Nb9 Pd4 V3 in R-3m was studied in ML-DFT (r2SCAN), where its bulk modulus B equals 182 GPa.
the ML WS2/VS2 interface was studied in ML-r2SCAN+rVV10, where its unrelaxed work of adhesion equals 0.32 J/m².
amorphous tantalum hafnium gallium oxide (Hf/(Ta+Hf+Ga) = 0.08, Ga/(Ta+Hf+Ga) = 0.04) was studied in ML-r2SCAN+rVV10 (remark: a learned potential made the glass), where its formation energy per atom equals -3.04 eV per atom.
CH10InN3 in I4_1/amd was studied in ML-hybrid DFT (HSE06), where its estimated electronic band gap equals 4.57 eV.
Ba2Pd2Sb in C2/c was studied in ML-r2SCAN+rVV10, where its estimated electronic band gap equals 0.00 eV.
Within ML-DFT (r2SCAN), As5 B1 Rh3 Ru3 Sn6 in P-6m2 is found to have an estimated electronic band gap of 0.00 eV.
Within ML-DFT (r2SCAN), the (110) surface of Sr2AlNbO6 in Fm-3m is found to have an ionisation energy of 6.28 eV.
Within an ML model of the study of a defect (r2SCAN+rVV10, against HSE06's band edges, with one trapped carrier's self-interaction removed), Mg-site Mn (Mn_Mg) in Hg1 Mg3 Se4 in P-43m (remark: further charges may be stable) is found to have a ΔH_f of the defect at E_F = E_VBM + E_g/2 in its most favorable growth limit of -0.04 eV.
the Al1 Li1 P2 S6(1 1 0) surface in C2 was studied in ML-r2SCAN+rVV10, where its ionisation energy equals 6.38 eV.
the B1 Mn1 Nb1(0 1 0) surface in Pmma was studied in ML-DFT (r2SCAN), where its γ_surf equals 3.22 J/m².
Within ML-DFT (r2SCAN), the Co impurity in Ru at T = 600 K is found to have a GB segregation free energy of -0.33 eV.
Within ML-DFT (PBEsol), Co2 Hf2 Si1 in Cmmm is found to have an electrical resistivity at 300 K of 41.5 μΩ-cm.